Rough figures, taken from calculations and perturbed at random

approximate HSE06 predicts that C on the Ga sublattice next to one S atom in place of a host N atom in wurtzite GaN (space group P63mc) (remark: the host may rearrange around C_Ga–S_N(0)) has a fixed-charge binding energy (q = 0) of 1.12 eV. approximate HSE06 predicts that substitutional fluorine on the oxygen sublattice in rock-salt MgO (remark: at or just beyond a band edge in HSE06) has a +1/-1 charge-state transition energy above the VBM of 6.84 eV. approximate HSE06 predicts that Be on B's site next to a vacancy of B in h-BN (space group P63/mmc) (remark: Be_B–v_B(-3) may not be converged; Be_B–v_B(-4) may not be converged; Be_B–v_B can rearrange into a lower defect) has a position of the -3/-4 level above the VBM of 4.94 eV. approximate HSE06 gives a nearest-neighbor pair of phosphorus replacing a silicon atom and carbon on the silicon site in β-Si3N4 a neutral-state association energy of 1.97 eV.